| Crystal | Space group | Case | Method | Remark | Result |
|---|---|---|---|---|---|
| Ca2ZnAg | I41 | - | ML-r2SCAN+rVV10 | without LO-TO splitting | highest Γ-point phonon frequency 193 1/cm |
| single-layer phosphorene on an Ir(110) electrode | - | - | ML-r2SCAN+rVV10 | - | work of separation without relaxation 5.1 J m-2 |
| HfW2/3C-SiC(001) Schottky junction | - | - | ML-DFT (r2SCAN) | - | areal energy density of the interface 1.8 J m-2 |
| SiO2(110) (I-42d) on CaSnF6(01-12) | - | - | ML-r2SCAN+rVV10 | this method failed a lab check | W_sep 1.9 J m-2 |
| triclinic Na3Ti2VAgBiSe8 | P-1, triclinic | - | ML-r2SCAN and r2SCAN+rVV10 | - | optical permittivity ε_opt 12 |
| monoclinic Ba2TiO4 | - | point defect C(O) | ML-r2SCAN with HSE06 band edges | further charges may be stable | acceptor level (0/-) above Ev 3.4 eV |
| Ba3(PO4)2 | R-3m | (01-12) surface | ML-DFT (r2SCAN) | - | E_surf 0.7 J m-2 |
| CuPd(110)–PbF2(111) (fluorite structure) interface | - | - | ML-r2SCAN+rVV10 with HSE06 band edges | - | ΦBn 2.6 eV |
| Hg solute in Al at 800 K | - | - | ML-DFT (r2SCAN) | - | Gibbs free energy of grain boundary segregation -0.4 eV |
| Ni2Ge | Pnma | (100) surface | ML-RPBE | - | E_ads(N) from RPBE 1.0 eV |
| TiO(NO3)2 | P-421c | - | ML-r2SCAN+rVV10 | - | me* 4 m_0 |
| tetragonal Fe5Si4(110) surface | P41212, tetragonal | - | ML-DFT (r2SCAN) | - | E_surf 1.8 J m-2 |